Surrogate-model predictions

{"compound": "ordered ferroelectric Hf0.5Zr0.5O2", "space_group": "Pc", "system": "interstitial Fe (Fe_i) diffusion, neutral charge state", "method": "estimated r2SCAN", "migration barrier [eV]": 1.44}
{"compound": "α-quartz silica", "space_group": "P3221", "system": "O-vacancy-assisted migration of O-site Te, 2+ charge state", "method": "ML-HSE06", "migration barrier [eV]": 4.02}
{"compound": "GaSb", "space_group": "F-43m", "system": "Zr migration by the interstitial mechanism, zinc-blende, charge +2", "method": "estimated HSE06", "migration barrier [eV]": 1.62}
{"compound": "NiSi", "space_group": "Pnma", "system": "O migration by the vacancy mechanism, orthorhombic, on Ni's site, paired with a vacancy of Ni", "method": "surrogate r2SCAN", "migration barrier [eV]": 2.12}
{"compound": "bulk 2H-tungsten disulfide", "space_group": "P63/mmc", "system": "interstitial Br (Br_i) diffusion, 1- charge state", "method": "ML-r2SCAN", "migration barrier [eV]": 1.02}
{"compound": "HfO2", "space_group": "Pca21", "system": "Sr migration by the interstitial mechanism, polar orthorhombic, charge +2", "method": "ML-HSE06", "migration barrier [eV]": 2.14}
{"compound": "rock-salt magnesium oxide", "space_group": "Fm-3m", "system": "interstitial As (As_i) diffusion, 1+ charge state", "method": "ML-estimated HSE06", "migration barrier [eV]": 1.09}
{"compound": "monoclinic zirconia", "space_group": "P21/c", "system": "interstitial Bi (Bi_i) diffusion, 5+ charge state", "method": "estimated HSE06", "migration barrier [eV]": 2.39}